Estimates for ideal, clean interfaces

Task: estimate the ML-predicted r2SCAN+rVV10 result for Fd-3m LaPt2(111) on Fm-3m Au(111).
Answer: work per unit area to separate the interface into two free surfaces 2.72 J m-2

Task: estimate the ML-predicted r2SCAN+rVV10 result for a zinc metasilicate (110)/zinc cyanamide (110) stack.
Answer: work per unit area to separate the interface into two free surfaces 0.85 J m-2

Q: What does ML-predicted r2SCAN+rVV10 give for Zr(0001) on GeO2(110) (rutile structure) (remark: this method failed a lab check: a work of adhesion's change between two substrates)?
A: The reversible work per unit area to separate the interface into two free surfaces is 3.15 J m-2.

Task: estimate the ML-predicted r2SCAN+rVV10 result for a praseodymium oxysulfide (0001)/Al5C3N(0001) stack.
Answer: work per unit area to separate the interface into two free surfaces 0.78 J m-2